compound, symmetry, system, theory, result
TlSbSe2(010), C2/c, from the bulk band edges, ML-r2SCAN+rVV10, ionization potential 4.52 eV
BiSeI, P-3m1, -, ML-rev-vdW-DF2, estimated band gap 0.85 eV
SrIr2Si, R-3m, -, ML-r2SCAN, resistivity at 300 K 32.4 μΩ cm
Ca2ZnPb3, Cmmm, (130) surface, ML-r2SCAN, work function 3.45 eV